# Approximate values from a learned model for real and hypothetical materials

When a PdCu/InAs(001) Schottky junction is calculated with ML-r²SCAN with HSE06 band edges (remark: this method failed a lab check), the φ_Bn is -0.33 eV.
When a PdSi/diamond(110) Schottky junction is calculated with ML-r²SCAN with HSE06 band edges (remark: this method failed a lab check), the φ_Bn is 4.36 eV.